# A fitted model's guesses for real and hypothetical materials

Task: estimate the ML-r2SCAN result for Sc11Mn2Si5Ge2 (space group #75).
Answer: second-order elastic constant C12 46 GPa

Q: What does ML-r2SCAN give for Na3IrF6 (space group #193)?
A: The second-order elastic constant C12 is 36 GPa.

Q: What does ML-r2SCAN give for ThMg2Si2 (space group #164)?
A: The second-order elastic constant C12 is 40 GPa.

Task: estimate the ML-r2SCAN result for CrPd4PtP (space group #123).
Answer: second-order elastic constant C12 172 GPa